Machine-learning estimates, not calculations

{"compound": "I4/mmm MoSi2(001) on Pnma Pt2Ge3(001)", "method": "surrogate r2SCAN+rVV10", "work of separation [J/m²]": 2.29}
{"compound": "Nb3Se4(10-10) (P6_3/m)/ZrTe2(0001) (P-3m1) interface", "method": "surrogate r2SCAN+rVV10", "work of separation [J/m²]": 0.85}
{"compound": "Ru(0001) on SrHfO3(001) (orthorhombic perovskite structure)", "method": "surrogate r2SCAN+rVV10", "remark": "this method failed a lab check: a work of adhesion's change between two substrates", "work of separation [J/m²]": 1.61}
{"compound": "TiB2(0001) (P6/mmm)/NbAs(001) (I4_1md) interface", "method": "surrogate r2SCAN+rVV10", "work of separation [J/m²]": 5.1}
{"compound": "Nb3Sn(111) (Pm-3n)/ZnS(10-10) (P6_3mc) [4H polytype] interface", "method": "surrogate r2SCAN+rVV10", "remark": "this method failed a lab check: work of separation", "work of separation [J/m²]": 2.1}
{"compound": "In(001) (I4/mmm)/KAuO2(001) (Pmmm) interface", "method": "surrogate r2SCAN+rVV10", "remark": "this method failed a lab check: work of separation", "work of separation [J/m²]": 0.25}
{"compound": "HfO2(100) (Pca2_1)/AlN(10-10) (P6_3mc) interface", "method": "surrogate r2SCAN+rVV10", "work of separation [J/m²]": 2.26}
{"compound": "As2S3(010) (P2_1/c)/BaTiO3(100) (P4mm) interface", "method": "surrogate r2SCAN+rVV10", "work of separation [J/m²]": 0.48}